All values below are estimates from a machine-learned model of what the named method would give, not calculations or measurements. Some random noise has been added.

For reference, the estimated r2SCAN dopant segregation energy for interstitial Cu in the interfacial region of Ca (fcc)/Si(001) (remark: an idealized interface) is -1.6 eV.
Based on estimated HSE06, the total binding energy (neutral cluster relative to all its separate neutral parts, positive if bound) for the SeN3V complex in Ge is estimated at 7.7 eV.
Within estimated HSE06, the pair binding energy (neutral charge states, negative if unbound) for a single Fe atom replacing Ga directly beside a single Ta interstitial in Ga2O3 comes to 2.2 eV.
The estimated r2SCAN value of the minimum segregation energy (interface minus semiconductor interior, at the most favourable site) for a substitutional Sn atom at the interface of Sc2Pt on Si(111) (remark: an idealized interface) is -0.42 eV.
In estimated HSE06, the interstitial binding energy (relative to the existing neutral cluster and a distant neutral interstitial, positive if bound) associated with the dopant-decorated vacancy Sb2V in Ge (Fd-3m) with an extra Ti atom between lattice sites attached is 2.4 eV.
[estimated HSE06] The stepwise interstitial binding energy for an interstitial W atom trapped by the vacancy-dopant cluster N2V in germanium (remark: all defects neutral) is 4.77 eV.
This section concerns the Cd(0001)/HfC(001) (rock salt structure) boundary decorated with H at an areal density of 8.4 nm^-2 (remark: not checked against measurements), whose relaxed work of separation (impurity left on the energetically preferred surface) in estimated r2SCAN is 0.48 J/m².
The defect-pair binding energy obtained with estimated HSE06 for cubic BN containing substitutional Cd on the B site and the Cr_i defect as nearest neighbours (remark: all defects neutral) is 4.65 eV.
Note that the estimated HSE06 binding energy for an interstitial Nb atom next to S substituting for Si in silicon (remark: all defects neutral) is 1.11 eV.
The segregation energy (minimum dopant energy over interface sites minus its energy within the semiconductor) for a single Co interstitial at the interface of Si(001) with an overlayer of amorphous SiO1.22N0.52 (remark: an idealized interface; a learned potential made the glass), according to estimated r2SCAN, is -0.4 eV.
For the neutral-state binding energy for a pair of adjacent defects in SiGe comprising the Ta-on-Si substitution and one F atom in place of a host Ge atom, the estimated HSE06 value is 2.7 eV.
[estimated HSE06] The defect-pair binding energy for interstitial Ti immediately neighbouring one In atom in place of a host Ge atom in Ge (remark: all defects neutral) is about 1.6 eV.
Estimated r2SCAN work of separation for Pb(111) bonded to CrB-type NbB(010) with B at a dose of 4.8e14 cm^-2 in between (remark: not checked against measurements): 1.7 J/m².
Going by estimated r2SCAN, the dopant segregation energy (positive if the dopant prefers the semiconductor interior to every interface site) for a substitutional Al atom where ScCu meets Ge(110) (remark: an idealized interface) should be -0.60 eV.
The predicted neutral-pair binding energy for interstitial B next to interstitial C in zinc-blende ZnTe, using estimated HSE06, is about 4.42 eV.
We report the estimated r2SCAN minimum segregation energy (interface minus semiconductor interior, at the most favourable site) for the ScGa3/Si(110) interface with one Cl atom in an interstitial position (remark: an idealized interface) as -2.7 eV.
When the Zr_Al substitutional defect in the first coordination shell of Cl substituting for O in Al2O3 (R-3c) is treated with estimated HSE06, the pair binding energy (neutral charge states, negative if unbound) is 0.9 eV.
Within the estimated r2SCAN approximation, the relaxed separation work for a film of NiAl(110) on anti-CdI2-type Ta2C(01-12) with Mg impurities at 1.3e15 cm⁻² at the interface (remark: not checked against measurements) takes the value about 1.46 J/m².
